Surrogate-model predictions for known or invented materials (not first-principles results)

Rh₃Mo in contact with a-HfSiO₄ by ML-r²SCAN (remark: a learned potential made the glass; this method failed a lab check) -> metal gate effective work function 4.69 eV